# Properties predicted by machine learning

ML-HSEsol run on Al8Ga7Sb16Si (P1, triclinic) finished: ΔE_f = -0.16 eV per atom
ML-r2SCAN run on AlFO4Sr3 (I4/mcm, tetragonal), evaluated at temperature T = 300 K finished: isotope-pure lattice thermal conductivity (LTC) = 1.78 W m-1 K-1
ML-r2SCAN run on (01-12) AlO40ReSn21V7 surface (R-3c, rhombohedral) finished: VBM depth below vacuum = 4.25 eV
ML-r2SCAN run on Tc impurity in Cu at T = 450 K finished: grain-boundary segregation free energy ΔG_seg = -0.30 eV
ML-r2SCAN+rVV10 run on TmAu(110)/ZnTiO3(0001) stack (remark: this method failed a lab check) finished: work of interfacial separation = 2.60 J m-2
ML-r2SCAN run on Ir3Fe on top of a-SiO2 (remark: a learned potential made the glass; this method failed a lab check) finished: effective metal work function = 4.82 eV
ML-r2SCAN+rVV10 run on ZrS2 monolayer contacted by Tl(0001) finished: unrelaxed separation energy per unit area = 0.64 J m-2
ML-r2SCAN+rVV10 run on Ba(110)–rhombohedral perovskite-structured LaAlO3(10−10) interface (remark: this method failed a lab check) finished: work of separation (WoS) = 1.06 J m-2
ML-r2SCAN run on (001) CoGaPd4Rh surface (Amm2, orthorhombic) finished: surface formation energy = 1.58 J m-2
ML-r2SCAN run on Ir (Fm-3m), dilute As solute finished: heat of solution ΔH_sol from the pure element = 1.61 eV
ML-PBEsol run on (11-21) Ca2Ni2Si surface (P-62m, hexagonal) finished: surface formation energy = 1.04 J m-2
ML-r2SCAN+rVV10 run on amorphous Al52Ba19Ca15Si14 oxide (remark: a learned potential made the glass) finished: ΔE_f = -3.24 eV per atom
ML-r2SCAN run on NbC on InAlAs2(001) finished: interface energy = 0.92 J m-2
ML-r2SCAN+rVV10 run on Nb4S8Y (Cmcm, orthorhombic) finished: shear modulus = 49 GPa
ML-r2SCAN+rVV10 run on (100) AlCdCuTe4Zn surface (I-4, tetragonal) finished: surface formation energy = 0.65 J m-2
ML-r2SCAN run on SrAuZn3 (I4mm) finished: ω_p = 5.81 eV
ML-r2SCAN run on ordered Ca7Mo0.75W2.25 (C2/m, monoclinic) finished: shear modulus = 14.6 GPa
ML-r2SCAN+rVV10 run on Pb2Rb2Te3 (Pnma, orthorhombic), neutral Rb-site vacancy (VRb), rubidium chemical potential at its upper limit finished: ΔE_f = 2.89 eV
an ML model of a dielectric-dependent hybrid with spin–orbit coupling run on β-In0.5Ga1.5O3–β-In0.25Ga1.75O3 heterointerface, strained to β-Al0.25In0.25Ga1.5O3 (010) (remark: this method failed a lab check) finished: valence band offset of the first layer with respect to the second layer = 0.07 eV
ML-DD-RSH-CAM run on CaZn(CO3)2 (R-3), Li on Zn's site (remark: further charges may be stable) finished: (0/−) level relative to the valence band maximum = 2.13 eV
ML-r2SCAN run on (01-12) B4Mg3N surface (R-3m, rhombohedral) finished: surface formation energy = 1.52 J m-2
ML-r2SCAN+U run on MgYMn2O5 (P4/nmm), Mn and Y on each other's sites, charge: 0 finished: antisite pair formation energy (nearby sites) = 1.88 eV
ML-r2SCAN run on RuSiZr2 (Fm-3m, cubic) finished: estimated bandgap energy = 0.00 eV
ML-r2SCAN+rVV10 run on SnF4 (tin tetrafluoride) (P21/c, monoclinic) finished: effective mass of holes = 8.8 m_0